Surrogate-model predictions

[ML-r2SCAN+rVV10] Pnma PdGe(101) on Pm-3m TmAu(100): ideal work of separation = 3.18 J m-2
[ML-r2SCAN+rVV10] R-3m Pt3Te4(0001) on Fd-3m HfMo2(111): ideal work of separation = 2.52 J m-2